The room-temperature ML-estimated elastic constant C11 of Hf₀.₇₈Y₀.₂₂O₁.₉₀₉ is 277 GPa.
The room-temperature ML-estimated elastic constant C11 of Ru0.97Ta0.03 is 477 GPa.